Estimates from a network trained on simulations for materials that may not exist (not simulated directly):

With ML-r2SCAN meta-GGA, we obtain for the platinum gold antimonide Pt2AuSb4 (R-3m, #166) an ε2 at 1.5 eV excluding the intraband (Drude) term of 31.2.

Calculations on the palladium beryllium boride Pd2Be3B (P63/mmc, #194) with ML-r2SCAN meta-GGA yield an ε2 at 1.5 eV excluding the intraband (Drude) term of 17.3.

Calculations on Si5Al4 (C2/m) with ML-r2SCAN meta-GGA yield an ε2 at 1.5 eV excluding the intraband (Drude) term of 17.6.

Calculations on VPt6Zn (P4/mmm) with ML-r2SCAN meta-GGA yield an ε2 at 1.5 eV excluding the intraband (Drude) term of 45.6.

Calculations on intermetallic Y2Ag5Zn12 (R-3m, #166) with ML-r2SCAN meta-GGA yield an ε2 at 1.5 eV excluding the intraband (Drude) term of 19.5.

With ML-r2SCAN meta-GGA, we obtain for intermetallic SrMg2Zn2Sn2 (R-3m, #166) an ε2 at 1.5 eV excluding the intraband (Drude) term of 27.0.

With ML-r2SCAN meta-GGA, we obtain for intermetallic Co3Au4Pd7 (C2/m, #12) an ε2 at 1.5 eV excluding the intraband (Drude) term of 28.5.

With ML-r2SCAN meta-GGA, we obtain for the cobalt indium selenide Co4InSe8 (Cc, #9) an ε2 at 1.5 eV excluding the intraband (Drude) term of 14.1.